Surrogate-model predictions

formula  method  remark  interface separation energy [J/m2]
trigonal PtSe2(0001)/cubic CuCl(111)A interface  ML-r²SCAN+rVV10  this method failed a lab check: work of separation  0.28
zinc-blende ZnTe(100)/PbFCl-type BaHCl(101) interface  ML-r²SCAN+rVV10  -  0.59
Cu3Au-type PaIr3(111)/L12 HfIr3(110) interface  ML-r²SCAN+rVV10  -  4.66
cubic Ge(110)/cubic Si(100) interface  ML-r²SCAN+rVV10  -  2.4